Output of a DFT surrogate for materials that may not exist (not first-principles results).

| Formula | Functional | Remark | Hole barrier from the film into the substrate [eV] |
|---|---|---|---|
| AlInP₂(100) [zincblende (110)]/Ag₂BaS₂(0001) junction | ML-r²SCAN+rVV10 with HSE06 band edges | - | 0.42 |
| P63/mmc WS2(0001) on Cc BiScO3(010), fit 2 | ML-r²SCAN+rVV10 with HSE06 band edges | - | 1.54 |
| P63/m PrBr3(10-10) on R-3m RbTbSe2(0001) | ML-r²SCAN+rVV10 with HSE06 band edges | 4f levels left out | -3.67 |
| disilicon dinitride oxide (110)/zinc indium telluride (100) junction | ML-r²SCAN+rVV10 with HSE06 band edges | - | -1.58 |
| SrMg₂Sb₂(101̄1)/indium monoselenide (0001) (P6₃/mmc) junction | ML-r²SCAN+rVV10 with HSE06 band edges | - | 1.53 |
| cubic gallium nitride (100)/lead selenide (110) junction | ML-r²SCAN+rVV10 with HSE06 band edges | - | -1.88 |
| R-3m Cs2O(0001) on P63/mmc InGaO3(10-10), fit 3 | ML-r²SCAN+rVV10 with HSE06 band edges | - | 2.81 |
| XeF₃(010)/cubic gallium nitride (100) junction | ML-r²SCAN+rVV10 with HSE06 band edges | - | -0.61 |
| SmSI(0001)/tellurium(101̄0) junction | ML-r²SCAN+rVV10 with HSE06 band edges | 4f levels left out | -2.01 |
| scandium fluoride (100)/AlInAs₂(001) [zincblende (100)] junction | ML-r²SCAN+rVV10 with HSE06 band edges | - | -6.59 |
| cesium hydride (110)/trigonal silica(011̄1) junction | ML-r²SCAN+rVV10 with HSE06 band edges | - | 4.74 |
| germanium(110)/cubic cadmium sulfide (100) junction | ML-r²SCAN+rVV10 with HSE06 band edges | - | 1.80 |
| magnesium sulfide (100)/La₃TaO₇(001) junction | ML-r²SCAN+rVV10 with HSE06 band edges | - | 1.17 |
| bismuth selenide (0001)/cuprous oxide (110) junction | ML-r²SCAN+rVV10 with HSE06 band edges | - | -0.40 |
| Zn₂PN₃(100)/orthorhombic strontium zirconate (010) junction, fit 2 | ML-r²SCAN+rVV10 with HSE06 band edges | - | 1.25 |
| calcium sulfide (100)/tin selenide (010) (Cmcm) junction | ML-r²SCAN+rVV10 with HSE06 band edges | - | -1.40 |
| silicon carbide (100) (F4̄3m)/silver oxide (100) junction | ML-r²SCAN+rVV10 with HSE06 band edges | - | 0.09 |
| aluminum phosphide (110)/bismuth oxyfluoride (001) junction | ML-r²SCAN+rVV10 with HSE06 band edges | - | 3.02 |
| zinc oxide (0001)A/lead zirconate (001) junction | ML-r²SCAN+rVV10 with HSE06 band edges | - | -0.46 |
| niobium iron antimonide (100)/cesium oxide (101̄4) junction | ML-r²SCAN+rVV10 with HSE06 band edges | - | 1.11 |
| ε-GaSe(0001)/barium stannate (100) junction | ML-r²SCAN+rVV10 with HSE06 band edges | - | 1.08 |
| P-3m1 CaMg2N2(0001) on Fd-3m Ga(100), fit 2 | ML-r²SCAN+rVV10 with HSE06 band edges | - | -0.73 |
| palladium diselenide (001)/ruthenium diphosphide (101) junction | ML-r²SCAN+rVV10 with HSE06 band edges | - | 0.26 |
| potassium iodide (100)/sodium chloride (100) junction | ML-r²SCAN+rVV10 with HSE06 band edges | - | 1.71 |